Surrogate-model predictions for possibly hypothetical materials

When LaAs2Ir6Rh6 in Pmc21 is calculated with ML-r²SCAN, the shear modulus is 99 GPa.

When amorphous Sb28Ga44Te28 is calculated with ML-r2SCAN+D3 (remark: a learned potential made the glass), the form. energy is -0.2 eV atom⁻¹.